Surrogate-model predictions

{"compound": "InP", "space_group": "No. 216", "system": "In-vacancy-assisted migration of In-site W, zinc-blende, q=0", "method": "ML-predicted DFT (r2SCAN)", "migration barrier [eV]": 2.26}